formula & symmetry & case & theory & remark & result \\
\hline
Ca$_2$RuGaN (calcium ruthenium gallium nitride) & P4/mmm, tetragonal & (112) face & ML-DFT-r2SCAN & - & ΔE_CO* (r2SCAN) -2.01 eV \\
amorphous Ni69Hf23Ti8 oxynitride with 31% N & - & - & ML-r2SCAN+rVV10 & a learned potential made the glass & formation energy -1.78 eV/atom \\